1. In0.75Al0.125Ga0.125As/Al0.125Ga0.875As0.1875Sb0.8125 on GaSb(001): ML-HSE06 with spin–orbit coupling (remark: this method failed a lab check) conduction band offset of Al₀.₁₂₅Ga₀.₈₇₅As₀.₁₈₇₅Sb₀.₈₁₂₅ with respect to In₀.₇₅Al₀.₁₂₅Ga₀.₁₂₅As 0.61 eV
2. In₀.₁₂₅Al₀.₃₁₂₅Ga₀.₅₆₂₅N/AlGaN (18.75% Al) heterostructure grown on Al₀.₃₁₂₅Ga₀.₆₈₇₅N(0001): ML-HSE06 with spin–orbit coupling (remark: this method failed a lab check) conduction band offset of Al₀.₁₈₇₅Ga₀.₈₁₂₅N with respect to In₀.₁₂₅Al₀.₃₁₂₅Ga₀.₅₆₂₅N 0.25 eV
3. In0.125Ga0.875As/Al0.6875Ga0.3125As on GaAs(110): ML-HSE06 with spin–orbit coupling (remark: this method failed a lab check) conduction band offset of Al₀.₆₈₇₅Ga₀.₃₁₂₅As with respect to In₀.₁₂₅Ga₀.₈₇₅As 0.37 eV
4. In0.1875Al0.25Ga0.5625As/In0.5625Al0.4375P on GaP(001): ML-HSE06 with spin–orbit coupling (remark: this method failed a lab check) conduction band offset of In₀.₅₆₂₅Al₀.₄₃₇₅P with respect to In₀.₁₈₇₅Al₀.₂₅Ga₀.₅₆₂₅As -0.21 eV